Estimated by a model fitted to DFT

The fluorine–beryllium complex (F(O)–Be(i)) in A-La2O3 was studied in ML-estimated hybrid DFT (HSE06) (remark: shallow levels aren't counted), where its trap level E_t − E_v (+/3+) equals 3.77 eV. The carbon–sulfur complex (C(Hf)–S(O)) in HfO2 (Pca2_1) was studied in ML-hybrid DFT (HSE06) (remark: shallow levels aren't counted), where its trap level E_t − E_v (2+/4+) equals 1.93 eV. The selenium–copper complex (Se(O)–Cu(i)) in argutite (GeO2) was studied in estimated hybrid DFT (HSE06) (remark: shallow levels aren't counted), where its trap level E_t − E_v (2+/3+) equals 0.43 eV. Within surrogate hybrid DFT (HSE06), the carbon–fluorine complex (C(O)–F(O)) in MgO (remark: shallow levels aren't counted) is found to have a trap level E_t − E_v (3+/5+) of 1.24 eV. Ba on Al's site next to interstitial Mn in alpha-Al2O3 (R-3c) was studied in estimated hybrid DFT (HSE06) (remark: shallow levels aren't counted), where its trap level E_t − E_v (0/+) equals 4.03 eV. Ge on Ga's site next to Zn on Ga's site in beta-Ga2O3 (C2/m) was studied in ML-hybrid DFT (HSE06) (remark: shallow levels aren't counted), where its trap level E_t − E_v (0/+) equals 0.61 eV. Within ML-estimated hybrid DFT (HSE06), the tin–yttrium complex (Sn(Zn)–Y(Zn)) in ZnO (remark: shallow levels aren't counted) is found to have a trap level E_t − E_v (+/2+) of 2.08 eV. Within ML-predicted hybrid DFT (HSE06), a hydrogen interstitial adjacent to a vanadium interstitial in 2H-WSe2 (remark: shallow levels aren't counted) is found to have a trap level E_t − E_v (2+/3+) of 0.21 eV. Within ML-hybrid DFT (HSE06), Al on C's site next to Te on C's site in C (Fd-3m) (remark: shallow levels aren't counted) is found to have an acceptor ionization energy (-/0) of 4.37 eV. Within estimated hybrid DFT (HSE06), the chlorine–hydrogen complex (Cl(N)–H(i)) in sinoite (Si2N2O) (remark: shallow levels aren't counted) is found to have a trap level E_t − E_v (+/3+) of 1.69 eV. Within ML-hybrid DFT (HSE06), the potassium–nitrogen complex (K(Ga)–N(i)) in GaN (remark: shallow levels aren't counted) is found to have a trap level E_t − E_v (0/+) of 1.43 eV. Within surrogate hybrid DFT (HSE06), the nitrogen–nickel complex (N(i)–Ni(i)) in monoclinic ZrO2 (P2_1/c) (remark: shallow levels aren't counted) is found to have a trap level E_t − E_v (3+/4+) of 1.46 eV. The phosphorus–vacancy complex (P(O)–V(Si)) in low quartz (SiO2) was studied in estimated hybrid DFT (HSE06) (remark: shallow levels aren't counted), where its trap level E_t − E_v (3-/-) equals 5.97 eV. The copper–carbon complex (Cu(Ga)–C(i)) in GaAs was studied in ML-hybrid DFT (HSE06) (remark: shallow levels aren't counted), where its acceptor ionization energy (-/0) equals 0.78 eV. The sulfur–hydrogen complex (S(Si)–H(i)) in 3C-SiC (F-43m) was studied in surrogate hybrid DFT (HSE06) (remark: shallow levels aren't counted), where its trap level E_t − E_v (+/3+) equals 0.55 eV. Within ML-predicted hybrid DFT (HSE06), the carbon–phosphorus complex (C(N)–P(B)) in h-BN (remark: shallow levels aren't counted) is found to have an acceptor ionization energy (-/0) of 4.41 eV. The strontium–sodium complex (Sr(Si)–Na(i)) in Si was studied in ML-estimated hybrid DFT (HSE06) (remark: shallow levels aren't counted), where its acceptor ionization energy (-/0) equals 0.66 eV. Al on Ti's site next to Ge on Sr's site in tetragonal SrTiO3 (I4/mcm) was studied in ML-estimated hybrid DFT (HSE06) (remark: shallow levels aren't counted), where its trap level E_t − E_v (-/+) equals 2.35 eV. Within ML-predicted hybrid DFT (HSE06), the germanium–nickel complex (Ge(In)–Ni(i)) in bixbyite In2O3 (remark: shallow levels aren't counted) is found to have a trap level E_t − E_v (2+/3+) of 1.73 eV. The beryllium–zirconium complex (Be(Y)–Zr(Y)) in cubic Y2O3 (Ia-3) was studied in ML-predicted hybrid DFT (HSE06) (remark: shallow levels aren't counted), where its trap level E_t − E_v (0/+) equals 1.01 eV. The carbon–oxygen complex (C(i)–O(i)) in AlN was studied in estimated hybrid DFT (HSE06) (remark: shallow levels aren't counted), where its trap level E_t − E_v (0/2+) equals 2.02 eV. The sulfur–vacancy complex (S(O)–V(In)) in ZnGaInO4 (P2/m) (alloy in an ordered configuration) was studied in ML-predicted hybrid DFT (HSE06) (remark: shallow levels aren't counted), where its acceptor ionization energy (-/0) equals 2.11 eV. Within ML-hybrid DFT (HSE06), Mg on Ga's site next to a vacancy of Ga in zinc-blende GaP (F-43m) (remark: shallow levels aren't counted) is found to have a trap level E_t − E_v (3-/2-) of 1.18 eV. Within surrogate hybrid DFT (HSE06), the potassium–scandium complex (K(Mo)–Sc(Mo)) in 2H-MoS2 (P6_3/mmc) (remark: shallow levels aren't counted) is found to have a trap level E_t − E_v (3-/2-) of 1.09 eV.